Estimated by a model fitted to DFT

| formula | space group | case | functional | remark | result |
|---|---|---|---|---|---|
| alpha-Al₂O₃ | #167 | defect pair of S on the O site and Y on the Al site | surrogate HSE06 | - | association energy (energy released on pairing) for neutral defects 0.15 eV |
| WS₂ | #194 | Cr hopping between interstitial positions, bulk 2H, q = 0 | estimated HSE06 | - | migration barrier 1.03 eV |
| rhombohedral LaAlO₃ | #167 | defect pair of Ga on the La site and Mg on the Al site | surrogate HSE06 | - | association energy (energy released on pairing) for Ga_La⁺ + Mg_Al⁰ -> (Ga_La-Mg_Al)⁺ 0.73 eV |
| bixbyite In₂O₃ | - | defect pair of F on the O site and the N interstitial | estimated HSE06 | shallow levels aren't counted | (2+/0) thermodynamic transition level above the valence band edge 1.53 eV |
| ferroelectric orthorhombic HfO₂ | - | defect pair of W on the Hf site and the C interstitial | surrogate HSE06 | shallow levels aren't counted | (0/-) thermodynamic transition level above the valence band edge 3.75 eV |
| α-quartz SiO2 | P3221 | S on O's site next to Sc on Si's site | ML-estimated HSE06 | shallow levels aren't counted | (2+/+) thermodynamic transition level above the valence band edge 1.4 eV |
| Si-I | - | defect pair of substitutional Ga and the N interstitial | ML-predicted HSE06 | - | association energy (energy released on pairing) for neutral defects 1.43 eV |
| zinc-blende ZnSe | F-43m | In on Zn's site next to interstitial Co | ML-HSE06 | - | association energy (energy released on pairing) for Fermi energy at mid-gap -0.39 eV |
| SiC | #216 | diffusion of the Ni_Si-V_Si complex, 3C, q = +2 | ML-predicted r²SCAN | - | migration barrier 5.61 eV |
| BAs | #216 | diffusion of the Ca_B-V_B complex, zinc-blende, q = +2 | ML-r²SCAN | - | migration barrier 3.6 eV |
| HfSiO₄ | #141 | Cd hopping between interstitial positions, zircon-type, q = 0 | estimated r²SCAN | - | migration barrier 0.27 eV |
| wurtzite BeO | #186 | defect pair of F on the O site and Ga on the O site | ML-HSE06 | - | association energy (energy released on pairing) for F_O⁺ + Ga_O²⁻ -> (F_O-Ga_O)⁻ 2.14 eV |
| diamond-cubic Ge | - | defect pair of the vacancy and the C interstitial | ML-HSE06 | shallow levels aren't counted | (0/-) thermodynamic transition level above the valence band edge 0.32 eV |
| zinc-blende GaAs | - | defect pair of P on the As site and the H interstitial | ML-estimated HSE06 | - | association energy (energy released on pairing) for neutral defects 0.46 eV |
| wurtzite GaN | P63mc | In on Ga's site next to Sn on Ga's site | estimated HSE06 | - | association energy (energy released on pairing) for Fermi energy at the valence band edge -0.02 eV |
| MgO | #225 | defect pair of the Mg vacancy and the Mg vacancy | ML-estimated HSE06 | shallow levels aren't counted | (3-/4-) thermodynamic transition level above the valence band edge 2.49 eV |
| hexagonal La₂O₃ | #164 | defect pair of F on the O site and Zr on the La site | estimated HSE06 | - | association energy (energy released on pairing) for F_O⁻ + Zr_La⁻ -> (F_O-Zr_La)²⁻ 0.32 eV |
| cubic Y2O3 | Ia-3 | Ca on Y's site next to Cl on O's site | surrogate HSE06 | - | association energy (energy released on pairing) for Fermi energy at mid-gap 0.74 eV |
| monoclinic ZrO2 | P21/c | Al on Zr's site next to Sb on Zr's site | estimated HSE06 | - | association energy (energy released on pairing) for Al_Zr⁻ + Sb_Zr⁻ -> (Al_Zr-Sb_Zr)²⁻ 0.14 eV |
| wurtzite AlN | P63mc | Fe on Al's site next to interstitial Li | estimated HSE06 | - | association energy (energy released on pairing) for Fe_Al⁻ + Liᵢ⁺ -> (Fe_Al-Liᵢ)⁰ 1.08 eV |
| ZrSiO₄ | #141 | defect pair of Mg on the Si site and the Fe interstitial | estimated HSE06 | - | association energy (energy released on pairing) for Mg_Si²⁻ + Feᵢ²⁺ -> (Mg_Si-Feᵢ)⁰ 2.41 eV |
| bixbyite Sc₂O₃ | - | defect pair of the Sc vacancy and the Sc vacancy | surrogate HSE06 | shallow levels aren't counted | (4-/6-) thermodynamic transition level below the conduction band edge 2.98 eV |
| h-BN | - | defect pair of Mg on the B site and the Cr interstitial | ML-HSE06 | shallow levels aren't counted | (0/-) thermodynamic transition level above the valence band edge 4.96 eV |
| zinc-blende GaSb | #216 | defect pair of As on the Ga site and Te on the Sb site | surrogate HSE06 | - | association energy (energy released on pairing) for neutral defects 0.43 eV |
| anatase (TiO₂) | - | defect pair of In on the Ti site and Zn on the Ti site | surrogate HSE06 | - | association energy (energy released on pairing) for Fermi energy at mid-gap -0.16 eV |
| zinc-blende GaP | - | defect pair of Se on the P site and Zn on the Ga site | estimated HSE06 | - | association energy (energy released on pairing) for Fermi energy at the valence band edge 0.59 eV |
| cubic diamond (C) | - | defect pair of substitutional Cr and substitutional N | ML-estimated HSE06 | - | association energy (energy released on pairing) for Cr_C⁰ + N_C⁰ -> (Cr_C-N_C)⁰ 2.62 eV |
| HfZrO4 | Pc | Cr migration by the interstitial mechanism, ordered ferroelectric, charge +2 | ML-r²SCAN | - | migration barrier 2.53 eV |
| rutile GeO2 | P42/mnm | Se on O's site next to a vacancy of Ge | surrogate HSE06 | shallow levels aren't counted | (0/-) thermodynamic transition level above the valence band edge 1.97 eV |
| 2H-WSe₂ | - | defect pair of Ge on the W site and the O interstitial | ML-HSE06 | - | association energy (energy released on pairing) for Fermi energy at mid-gap 0.18 eV |
| sphalerite-type CdTe | - | defect pair of As on the Te site and Li on the Cd site | surrogate HSE06 | - | association energy (energy released on pairing) for neutral defects 0.82 eV |
| ZnTe | F-43m | Ca on Zn's site next to F on Te's site | ML-HSE06 | - | association energy (energy released on pairing) for Ca_Zn⁰ + F_Te⁺ -> (Ca_Zn-F_Te)⁺ 0.75 eV |